Rough figures, taken from calculations and perturbed at random

Compound	Symmetry	Case	Theory	Remark	Result
monoclinic HfO2	-	complex of magnesium in place of one hafnium atom and a F_i interstitial	approximate HSE06	Mg_Hf–F_i(-1) can rearrange into a lower defect; Mg_Hf–F_i can rearrange into a lower defect	position of the -1/-3 level above the VBM 1.89 eV
diamond cubic Si	Fd-3m	Ni interstitial beside As at a Si site	approximate HSE06	As_Si–Ni_i(0) is lower with its parts further apart	neutral binding energy -0.39 eV
4H-SiC	-	N interstitial immediately neighbouring the O_i defect	approximate HSE06	N_i–O_i can rearrange into a lower defect; at or just beyond a band edge in HSE06	E(-1/-3) − E_VBM 2.7 eV
Cu2O	-	+2 state of the Ca interstitial, cuprite	approximate r2SCAN	-	migration barrier (in all three dimensions) 0.53 eV
wurtzite AlN	-	Ga-on-Al substitution and the Y_Al substitutional defect side by side	approximate HSE06	-	pair binding energy (Ga_Al(0) + Y_Al(+1) → Ga_Al–Y_Al(+1)) 0.14 eV
HfZrO4	Pc	1NN complex of Al occupying one Hf site with substitutional F on the O site, an ordered alloy	approximate HSE06	-	binding energy with pair and constituents neutral 4.7 eV
monoclinic ZrO2	-	complex of substitutional hafnium on the zirconium sublattice and a titanium atom occupying a zirconium site	approximate HSE06	-	0/-1 charge-state transition energy above the VBM 3.65 eV
θ-Al2O3	-	vacant aluminum site beside hafnium in place of one aluminum atom	approximate HSE06	-	binding energy with pair and constituents neutral 4.7 eV
zinc-blende GaAs	F-43m	H atom at an interstitial site beside an As_Ga substitution	approximate HSE06	-	stabilization energy of the pair in As_Ga(0) + H_i(+1) → As_Ga–H_i(+1) 1.48 eV
hafnon, HfSiO4	-	diffusing Ta interstitials in the +2 charge state, unpaired electrons: 1	approximate r2SCAN	-	rate-limiting migration barrier (along [0 0 1]) 0.22 eV
cubic Y2O3	Ia-3	Al_Y-H_i complex	approximate HSE06	-	transition level below conduction band (+2/+1) 5.04 eV
MoS2	P63/mmc	Zr on interstitial sites in the +2 charge state, bulk 2H, unpaired electrons: 2	approximate r2SCAN	r2SCAN's barrier changed by -0.22 eV from the smaller supercell to the larger, so it may not be converged in the cell's size; The lowest form's or the saddle's largest moves, in the smaller cell and then in HSE06, add up to over 0.8 Å, so HSE06's value is less sure	migration barrier (within the (0 0 1) plane) 0.86 eV